# A fitted model's guesses for materials that may not exist (not first-principles results)

Compound & Symmetry & Method & Remark & Result \\
\hline
ordered Cs0.5Na0.5VO3 & C2/c & ML-DFT (r2SCAN) & without LO-TO splitting & highest-frequency Γ mode without LO–TO splitting 985 1/cm \\
HgPbBr2Cl2 & R-3m & ML-r²SCAN+U+rVV10 & - & electron effective mass m* 0.57 m_0 \\
Ca3MgTi3GeO12 & P21 & ML-r²SCAN, quasi-harmonic to first order & - & r²SCAN orientation-averaged coefficient of linear thermal expansion at 300 K 9.7 10⁻⁶/K \\
CsLi2V2SnBr10 & C2/c & ML-r²SCAN+U & - & electron effective mass m* 6.6 m_0 \\
amorphous In66Zn25Sn9 oxide & - & ML-r²SCAN+rVV10 & a learned potential made the glass & E_form -1.72 eV per atom \\
amorphous Sb17Si10Se73 & - & an ML model of a learned potential & - & density ρ 4.37 g/cm³ \\
PuTh3Mg2Ni6O16 & Fd-3m & ML-r²SCAN+U & - & shear elastic modulus 71 GPa \\
cubic HfO2(111)/SiGe(110) heterointerface & - & ML-r²SCAN+rVV10 with HSE06 band edges & - & valence band offset ΔE_v (positive if lower in SiGe) -3.76 eV \\
BiGaO2Se & P4mm & ML-DFT (r2SCAN) & - & static k value 33.9 \\
Co2Cu2Nb2O9 & P-3c1 & ML-DFT (r2SCAN) & - & predicted band gap 0.67 eV \\
Sc3AuAl2 & P4/mmm & ML-DFT (r2SCAN) & - & shear elastic modulus 41.3 GPa \\
La2Ir4InSb3 & P-4m2 & ML-DFT (r2SCAN) & - & shear elastic modulus 42.0 GPa \\